Approximate values from a learned model for possibly hypothetical materials (not simulated directly).

1. RaPtSeO₆ in P312, no. 149: ML-r2SCAN effective LO phonon energy ħω_LO 40 meV
2. Mg₂Ga₆PbO₁₃ in P2₁/c, no. 14: ML-r2SCAN effective LO phonon energy ħω_LO 67 meV
3. Sr₃Si₂Te₃Pt₅O₂₆ in P1̄, no. 2: ML-r2SCAN effective LO phonon energy ħω_LO 47 meV
4. CaZr(AlO₃)₂ in R3̄, no. 148: ML-r2SCAN effective LO phonon energy ħω_LO 78 meV
5. PtSeS in C2/m, no. 12: ML-r2SCAN+rVV10 and r2SCAN effective LO phonon energy ħω_LO 30 meV
6. K₃Ca₃AlSb₄ in P6₃mc, no. 186: ML-r2SCAN+rVV10 and r2SCAN effective LO phonon energy ħω_LO 22 meV
7. BaAg₂O₄ in I4₁/a, no. 88: ML-r2SCAN effective LO phonon energy ħω_LO 35 meV
8. BaZnBe₂F₈ in C2/m, no. 12: ML-r2SCAN effective LO phonon energy ħω_LO 39 meV
9. BiCu₂ScO₄ in P3̄m1, no. 164: ML-r2SCAN effective LO phonon energy ħω_LO 51 meV
10. MgInSiF₆ in P312, no. 149: ML-r2SCAN effective LO phonon energy ħω_LO 29 meV
11. Ba₆Hf₄ZrTiN₁₂ in C2/m, no. 12: ML-r2SCAN effective LO phonon energy ħω_LO 56 meV
12. LiYO₂ in P4/nmm, no. 129: ML-r2SCAN effective LO phonon energy ħω_LO 70 meV
13. Na₃Ca₃ErP₄ in P6₃mc, no. 186: ML-r2SCAN effective LO phonon energy ħω_LO 33 meV
14. BiSe4 in Cc: ML-r2SCAN+rVV10 and r2SCAN effective LO phonon energy ħω_LO 14 meV
15. Al₂In₃P₃N₂ in P3̄m1, no. 164: ML-r2SCAN effective LO phonon energy ħω_LO 50 meV
16. MgInGaF₆ in P312, no. 149: ML-r2SCAN effective LO phonon energy ħω_LO 29 meV
17. CsK₃Li₁₂Ge₄O₁₆ in I4/m, no. 87: ML-r2SCAN effective LO phonon energy ħω_LO 52 meV
18. Ga₄As₆Se₉O₃₆ in P1, no. 1: ML-r2SCAN+rVV10 and r2SCAN effective LO phonon energy ħω_LO 57 meV
19. LiNiBrO6 in P312: ML-r2SCAN effective LO phonon energy ħω_LO 60 meV
20. Zn₂Ag₃AsO₆ in C2/m, no. 12: ML-r2SCAN effective LO phonon energy ħω_LO 57 meV
21. Ca(O₂)Cl₂ in C2/m, no. 12: ML-r2SCAN+rVV10 and r2SCAN effective LO phonon energy ħω_LO 35 meV
22. MgBi₂TiO₆ in P1̄, no. 2: ML-r2SCAN effective LO phonon energy ħω_LO 58 meV
23. Cs₃Ho₂Br₉ in R3̄c, no. 167: ML-r2SCAN+rVV10 and r2SCAN effective LO phonon energy ħω_LO 14 meV
24. Ca₂Ag₃VO₆ in C2/m, no. 12: ML-r2SCAN effective LO phonon energy ħω_LO 59 meV